Compound  Space group  Case  Method  Remark  Result
Bi₂IS  P2/m  -  ML-r2SCAN+rVV10  -  enthalpy of formation -0.3 eV per atom
HfTe₃(001) on top of LaBr₃(101̄0)  -  -  ML-r2SCAN+rVV10  this method failed a lab check  ideal work of separation 0.2 J m-2
Ag₃LiS₈Sc₄  R3̄m  -  ML-r2SCAN  -  enthalpy of formation -1.6 eV per atom
CFe₂GePr  Cmcm  -  ML-r2SCAN  4f levels left out  estimated VBM–CBM gap 0.0 eV
SrSi₆N₈(100) on top of cubic CdSe(110), lattice match 3  -  -  ML-r2SCAN+rVV10  this method failed a lab check  ideal work of separation 1.0 J m-2
Al(111) on top of W₂C(010)  -  -  ML-r2SCAN+rVV10  this method failed a lab check  ideal work of separation 4.0 J m-2
FeNi₆O₇  Amm2  -  ML-r2SCAN+U  without LO-TO splitting  ω_max(Γ) 554 1/cm
CdMgSe (18.75% Cd)/In₀.₃₇₅Al₀.₅₆₂₅Ga₀.₀₆₂₅As₀.₉₃₇₅P₀.₀₆₂₅ interface, pseudomorphic on InP(001)  -  -  ML-HSE06 with spin–orbit coupling  this method failed a lab check  valence band step from In₀.₃₇₅Al₀.₅₆₂₅Ga₀.₀₆₂₅As₀.₉₃₇₅P₀.₀₆₂₅ to Cd₀.₁₈₇₅Mg₀.₈₁₂₅Se -1.3 eV
amorphous SiO2/HfO2 with an oxide layer of 50% Ca and 50% Ga  -  -  ML-r2SCAN  a learned potential made the glass; this method failed a lab check; the HfO2 is largely crystalline  threshold-voltage change (ΔVTH) -0.46 V
amorphous Sn75Au25 oxynitride with 50% N  -  -  ML-r2SCAN with HSE06's shift  a learned potential made the glass; this method failed a lab check  estimated Tauc gap energy ET 1.8 eV
SnB5O7F3  Cmc21  -  ML-HSE06  -  high-frequency dielectric constant 2.6
Hf(0001) contact to 1L α-In₂Se₃ (octahedral In down)  -  -  ML-r2SCAN+rVV10  -  unrelaxed work of separation W_sep 6.1 J m-2
CdCoLiNi₂Ti  P4mm  -  ML-r2SCAN  -  Drude plasma frequency 3.1 eV
SiGe (62.5% Ge)/InAlP (50% In) interface, pseudomorphic on GaAs(001)  -  -  ML-HSE06 with spin–orbit coupling  this method failed a lab check  valence band step from In₀.₅Al₀.₅P to Si₀.₃₇₅Ge₀.₆₂₅ 1.0 eV
melt-quenched amorphous 48.1Ta₂O₅·31.1MgO·20.7SiO₂  -  -  ML-r2SCAN  a learned potential made the glass  estimated bandgap with tail states 3.7 eV
amorphous Si44Al33Ni23 oxynitride with 17% N  -  -  ML-r2SCAN+rVV10  a learned potential made the glass  formation energy -2.5 eV per atom
melt-quenched amorphous 67.5SnO₂·18.5Ga₂O₃·13.9La₂O₃  -  -  ML-r2SCAN+rVV10  a learned potential made the glass  formation energy -2.2 eV per atom
P4/mmm MnIr(112) on Pca21 HfO2(110)  -  -  ML-r2SCAN+rVV10 with HSE06 band edges  this method failed a lab check  Schottky barrier to the conduction band 2.5 eV
O₁₁Sc₂Ti₄  C2/m  (112̄) slab  ML-r2SCAN  -  E_surf 0.9 J m-2
In0.5Al0.5As0.9375Sb0.0625/In0.125Ga0.875As0.125Sb0.875 on AlP0.3125Sb0.6875(001)  -  -  ML-HSE06 with spin–orbit coupling  this method failed a lab check  conduction band step from In₀.₅Al₀.₅As₀.₉₃₇₅Sb₀.₀₆₂₅ to In₀.₁₂₅Ga₀.₈₇₅As₀.₁₂₅Sb₀.₈₇₅ 0.2 eV
melt-quenched amorphous 75.8SiO₂·20.5La₂O₃·3.7Y₂O₃  -  -  ML-r2SCAN  a learned potential made the glass  estimated bandgap with tail states 4.6 eV
amorphous Si70La17Cu13 oxynitride with 45% N  -  -  ML-r2SCAN  a learned potential made the glass  low-frequency dielectric constant 11
Mg₂N₃Sr₂  C2/m  -  ML-r2SCAN and r2SCAN+rVV10  -  εs 16
As₂BaNi₂O₈  R3̄  -  ML-PBEsol+U  -  high-frequency dielectric constant 3.7
melt-quenched amorphous Si₃₃As₉Se₄S₅₄  -  -  ML-r2SCAN with HSE06's shift  a learned potential made the glass; this method failed a lab check  estimated Tauc gap energy ET 2.8 eV
MoO₂₄Sr₈Zr₇  P1̄  -  ML-r2SCAN  -  electron effective mass 1.1 m_0
InNi₂Sb₃  P3  -  ML-r2SCAN+rVV10  -  Drude plasma frequency 3.7 eV
ScN(100) on top of CuTe(001)  -  -  ML-r2SCAN+rVV10  this method failed a lab check  ideal work of separation 0.5 J m-2
Cr₂GeO₅  Cmcm  -  ML-r2SCAN+U  -  elastic shear modulus 98 GPa
N₂Se₃Tb₄  C2/m  nitrogen–selenium anti-site defect pair, charge: 0  ML-r2SCAN  -  energy cost of swapping two nearby atoms 2.2 eV
La2RuSi  R3m  (0001) surface  ML-r2SCAN  -  E_surf 0.4 J m-2
TiO₂(100) [P4₂/mnm] on top of Tm₂O₂S(0001)  -  -  ML-r2SCAN+rVV10  this method failed a lab check  ideal work of separation 1.2 J m-2